ML estimates (not first-principles results).

We ran ML-r2SCAN with HSE06 band edges on H in an interstitial position (H_i) in AlGa3P4 [P-43m] (optimal growth conditions for forming the defect) (remark: further charges may be stable) and found that its formation energy (charge +1, Fermi level at VBM) is 1.09 eV.
When Cl on O's site in Sr2HfO4 [Cmce] (in the growth that favours it most) is calculated with ML-r2SCAN with HSE06 band edges (remark: further charges may be stable), the formation energy (charge +1, Fermi level at VBM) is -2.63 eV.
We ran ML-r2SCAN with HSE06 band edges on interstitial H in NaNdMg4S8 [Fddd] (in the growth that favours it most) (remark: further charges may be stable) and found that its formation energy (charge +1, Fermi level at VBM) is -0.01 eV.
We ran ML-r2SCAN+rVV10 with HSE06 band edges on a substitutional Pb impurity at the Tl site (Pb_Tl) in NdTlS2 [R-3m] (optimal growth conditions for forming the defect) (remark: further charges may be stable) and found that its formation energy (charge +1, Fermi level at VBM) is -0.45 eV.
We ran ML-r2SCAN with HSE06 band edges on an As vacancy defect (Vac_As) in AlAsS [Pnma] (optimal growth conditions for forming the defect) (remark: further charges may be stable) and found that its formation energy (charge +1, Fermi level at VBM) is 1.65 eV.
We ran ML-r2SCAN with HSE06 band edges on H in an interstitial position (H_i) in TaYSr2O6 [P21/c] (optimal growth conditions for forming the defect) (remark: further charges may be stable) and found that its formation energy (charge +1, Fermi level at VBM) is -1.96 eV.
When a substitutional Se impurity at the O site (Se_O) in CuLaO2 [R-3m] (optimal growth conditions for forming the defect) is calculated with ML-r2SCAN with HSE06 band edges (remark: further charges may be stable), the formation energy (charge +1, Fermi level at VBM) is 1.72 eV.
When H in an interstitial position (H_i) in Sc2Si2O7 [Fd-3m] (optimal growth conditions for forming the defect) is calculated with ML-r2SCAN with HSE06 band edges (remark: further charges may be stable), the formation energy (charge +1, Fermi level at VBM) is -1.06 eV.
When a substitutional Zr impurity at the Lu site (Zr_Lu) in LuNbO4 [P-1] (optimal growth conditions for forming the defect) is calculated with ML-r2SCAN with HSE06 band edges (remark: further charges may be stable), the formation energy (charge +1, Fermi level at VBM) is -3.67 eV.
When a substitutional O impurity at the Se site (O_Se) in Cu2GeSnSe3S [Cm] (optimal growth conditions for forming the defect) is calculated with ML-r2SCAN with HSE06 band edges (remark: further charges may be stable), the formation energy (charge +1, Fermi level at VBM) is 1.52 eV.
We ran ML-r2SCAN with HSE06 band edges on antisite Te on the Zn sublattice (Te_Zn) in Zn2SeTe [P-4m2] (optimal growth conditions for forming the defect) (remark: further charges may be stable) and found that its formation energy (charge +1, Fermi level at VBM) is 1.37 eV.
When a substitutional W impurity at the Sc site (W_Sc) in AlScO3 [Pnma] (optimal growth conditions for forming the defect) is calculated with ML-r2SCAN with HSE06 band edges (remark: further charges may be stable), the formation energy (charge +1, Fermi level at VBM) is -1.98 eV.